# Output of a DFT surrogate for possibly hypothetical materials (not simulated directly)

Task: estimate the ML-r2SCAN result for a-Si0.86Ta0.14OxNy (N/(N+O) = 0.11) (remark: a learned potential made the glass).
Answer: formation energy per atom -2.65 eV per atom

Task: estimate the ML-r2SCAN+U result for Sr2CoNbS6 (space group No. 2).
Answer: predicted E_gap 0.32 eV

Task: estimate the ML-r2SCAN+rVV10 result for a hexagonal MoP(10-10)/orthorhombic TiP2S6(110) stack (remark: this method failed a lab check).
Answer: work of interfacial separation 0.31 J m-2

Task: estimate the ML-r2SCAN result for Pb4Ti3TeO13 (space group R3m).
Answer: formation energy -2.16 eV per atom

Q: What does ML-r2SCAN give for TaVCr2Si2 (space group P-43m)?
A: The formation energy is -0.31 eV per atom.

Q: What does ML-r2SCAN+rVV10 give for HfSe2 monolayer on a NiAl(110) electrode?
A: The work of adhesion W_adh for rigid separation is 0.50 J m-2.

Task: estimate the ML-HSE06 result for ordered Mg0.8Cd0.2Ag (space group No. 123).
Answer: predicted E_gap 0.00 eV

Task: estimate the ML-r2SCAN+rVV10 result for the InTe bilayer (remark: this method failed a lab check).
Answer: interlayer separation energy 0.229 J m-2